Estimates, from a fitted model

Columns: ML-estimated lattice component of the thermal conductivity [W/(m K)]; ML-estimated Debye temperature [K]; ML-estimated formation enthalpy [eV/atom]
Mg2CdAs2: 1.43, 279, -0.56
Y4RhAs0.95P0.05: 2.44, 242, -0.89
EuSn2O3: 3.10, 260, -2.14
HfCoBi: 8.7, 284, -0.44
Ca2CoAs2: 3.47, 293, -0.93
EuONi4: 6.6, 324, -0.79
Rb5Ga2As6: 0.74, 169, -0.53
CoSi0.91Ge0.09: 6.9, 592, -0.46